These calculated values have been blurred a little, so none is exact

Task: estimate the approximate HSE result for the V_O–V_La complex in rhombohedral lanthanum aluminate.
Answer: transition level above valence band (-1/-2) 4.26 eV

Task: estimate the approximate HSE result for Ge on Y's site next to interstitial O in cubic Y2O3 (Ia-3) (remark: Ge_Y–O_i(-1) is lower with its parts further apart).
Answer: transition level above valence band (-1/-3) 4.06 eV

Q: What does approximate HSE give for Se on P's site next to a vacancy of P in zinc-blende InP (F-43m) (remark: at or just beyond a band edge in HSE06)?
A: The transition level above valence band (+4/+2) is -0.41 eV.

Q: What does approximate HSE give for the V_O–B_Be complex in wurtzite beryllium oxide (P63mc) (remark: B_Be–v_O can rearrange into a lower defect)?
A: The transition level above valence band (+3/+1) is 3.49 eV.